Estimates, from a fitted model

Columns: ML-estimated elastic constant c12 [GPa]; ML-estimated rigidity [GPa]; ML-estimated bulk modulus [GPa]; ML-estimated enthalpy of formation [eV atom⁻¹]; ML-estimated atomic volume [Å³]
GdCr 29, 26.6, 54, 0.01, 22
LuC 65, 88, 139, -0.58, 14.9
Pb$_{3}$MgTa$_{2}$O$_{9}$ (Pm$\bar{3}$m, #221) 80, 66, 117, -2.37, 13.3